Estimated by a model fitted to DFT

Crystal; Method; Remark; Work of separation [J/m^2]
cubic ThN(111)/orthorhombic Ru4Si3(001) interface; surrogate r²SCAN+rVV10; -; 3.9
Cmcm FeAl6(001) on P4/mmm CoPt(100); surrogate r²SCAN+rVV10; -; 4.6
Fm-3m Au(110) on P4/nmm AgLaOS(102); surrogate r²SCAN+rVV10; this method failed a lab check: work of separation; 1.3
tetragonal ZrH2(101)/monoclinic Ga4GeO8(20-1) interface; surrogate r²SCAN+rVV10; this method failed a lab check: work of separation; 1.1
tetragonal MoO2(100)/rhombohedral RbLuSe2(11-20) interface; surrogate r²SCAN+rVV10; this method failed a lab check: work of separation; 0.7
tetragonal Sn(110)/cubic Na2S(110) interface; surrogate r²SCAN+rVV10; this method failed a lab check: work of separation; 0.5
orthorhombic CuTe(001)/cubic Rb2O(110) interface; surrogate r²SCAN+rVV10; this method failed a lab check: work of separation; 0.5
Au(001) on a Nb2O5(111) substrate; surrogate r²SCAN+rVV10; this method failed a lab check: a work of adhesion's change between two substrates; 0.6
cubic LaPt2(110)/monoclinic LaTaO4(001) interface; surrogate r²SCAN+rVV10; this method failed a lab check: work of separation; 1.7
orthorhombic PbBi2S4(001)/SiO2(100) [P4_12_12] interface; surrogate r²SCAN+rVV10; -; 1.8
hexagonal Tm(0001)/hexagonal HfB2(10-11) interface; surrogate r²SCAN+rVV10; -; 3.4
P6/mmm NbB2(11-20) on Pbam Ru5Si3(010); surrogate r²SCAN+rVV10; -; 4.2
rhombohedral perovskite LaCuO3(01-12)/A15 Nb3Te(111) interface; surrogate r²SCAN+rVV10; -; 6.6
tetragonal InGaP2(001) [zincblende (100)]/monoclinic Ba2ZnO3(001) interface; surrogate r²SCAN+rVV10; -; 1
cubic HfRu(110)/fcc Cu(110) interface; surrogate r²SCAN+rVV10; -; 3.8
t-HfO2(001)/rhombohedral AlF3(01-12) interface; surrogate r²SCAN+rVV10; -; 1.6